Estimated by a model fitted to DFT

Compound & Space group & Case & Functional & Result \\
\hline
alpha-Al2O3 & R-3c & Sc on Al's site next to a vacancy of Al & ML-predicted DFT-HSE06 & binding energy (positive means attraction) for (Sc_Al–V_Al)²⁻ formed from Sc_Al⁰ + V_Al²⁻ 0.52 eV \\
monoclinic hafnium oxide & P21/c & Lu-on-Hf substitution complexed with a Fe-on-Hf substitution & ML-DFT-HSE06 & binding energy (positive means attraction) for (Fe_Hf–Lu_Hf)³⁻ formed from Fe_Hf²⁻ + Lu_Hf⁻ -0.36 eV \\
α-gallium nitride & - & C-on-N substitution complexed with an Ag-on-Ga substitution & ML-predicted DFT-HSE06 & binding energy (positive means attraction) for EF = Ev + Eg/2 0.19 eV \\